Compound; Functional; Remark; Predicted Tauc gap energy E_T [eV]
amorphous Nb66Mg24Ta10 oxide; ML-r2SCAN with HSE06's shift; "a learned potential made the glass; this method failed a lab check"; 4.30
WO3-doped GeO2 glass (23 mol% WO3); ML-r2SCAN with HSE06's shift; "a learned potential made the glass; this method failed a lab check"; 4.57
Te38S35Ge27 glass; ML-r2SCAN with HSE06's shift; "a learned potential made the glass; this method failed a lab check"; 0.91
TeO2-TiO2 glass (46 mol% TiO2, balance TeO2); ML-r2SCAN with HSE06's shift; "a learned potential made the glass; this method failed a lab check"; 3.60
S53Ca28W19 glass; ML-r2SCAN with HSE06's shift; "a learned potential made the glass; this method failed a lab check"; 2.60
Si51Te36Se13 glass; ML-r2SCAN with HSE06's shift; "a learned potential made the glass; this method failed a lab check"; 1.31
TeO2-SiO2-ZrO2 glass (44 mol% SiO2 and 11 mol% ZrO2, balance TeO2); ML-r2SCAN with HSE06's shift; "a learned potential made the glass; this method failed a lab check"; 3.91
As55Al22Te15Sb8 glass; ML-r2SCAN with HSE06's shift; "a learned potential made the glass; this method failed a lab check"; 1.01
amorphous Ge27Si7S49Te17; ML-r2SCAN with HSE06's shift; "a learned potential made the glass; this method failed a lab check"; 1.25
La2O3-TiO2 glass (35.1 mol% La2O3, balance TiO2); ML-r2SCAN with HSE06's shift; "a learned potential made the glass; this method failed a lab check"; 4.57
amorphous Al62Ta27Fe11 oxide; ML-r2SCAN with HSE06's shift; "a learned potential made the glass; this method failed a lab check"; 4.64
amorphous Hf41Ta39Nb20 oxide; ML-r2SCAN with HSE06's shift; "a learned potential made the glass; this method failed a lab check"; 4.47
Ga48Se39As13 glass; ML-r2SCAN with HSE06's shift; "a learned potential made the glass; this method failed a lab check"; 1.37
As40Te35Se25 glass; ML-r2SCAN with HSE06's shift; "a learned potential made the glass; this method failed a lab check"; 0.93
Ta2O5-Lu2O3-TeO2 glass (24.6 mol% TeO2 and 14 mol% Lu2O3, balance Ta2O5); ML-r2SCAN with HSE06's shift; "a learned potential made the glass; this method failed a lab check"; 4.48
Nb2O5/Ta2O5-doped TiO2 glass (11.4 mol% Nb2O5 and 8.4 mol% Ta2O5); ML-r2SCAN with HSE06's shift; "a learned potential made the glass; this method failed a lab check"; 4.08
Si0.66Sc0.28Y0.06O0.95N0.58 glass; ML-r2SCAN with HSE06's shift; "a learned potential made the glass; this method failed a lab check"; 4.55
Te41Si32Ba27 glass; ML-r2SCAN with HSE06's shift; "a learned potential made the glass; this method failed a lab check"; 1.75
amorphous Hf64Si21Nb13Au2 oxide; ML-r2SCAN with HSE06's shift; "a learned potential made the glass; this method failed a lab check"; 4.46
Nb2O5/HfO2-doped TiO2 glass (17 mol% Nb2O5 and 3.5 mol% HfO2); ML-r2SCAN with HSE06's shift; "a learned potential made the glass; this method failed a lab check"; 4.05
TiO2-K2O-BaO glass (23.4 mol% BaO and 17 mol% K2O, balance TiO2); ML-r2SCAN with HSE06's shift; "a learned potential made the glass; this method failed a lab check"; 4.65
amorphous Si71Mg15B14 oxide; ML-r2SCAN with HSE06's shift; "a learned potential made the glass; this method failed a lab check"; 7.03
amorphous Si31Te33Se31S5; ML-r2SCAN with HSE06's shift; "a learned potential made the glass; this method failed a lab check"; 1.56
amorphous S22Ge15Si50Te13; ML-r2SCAN with HSE06's shift; "a learned potential made the glass; this method failed a lab check"; 1.10